A fitted model's guesses.

## CsMnF₃ [Pnma]
ML-r2SCAN+U results
remark: without LO-TO splitting
highest-frequency Γ mode without LO–TO splitting: 436 cm⁻¹

## CuGa₅S₈ [P4̄]
ML-r2SCAN+rVV10 results
remark: without LO-TO splitting
highest-frequency Γ mode without LO–TO splitting: 394 cm⁻¹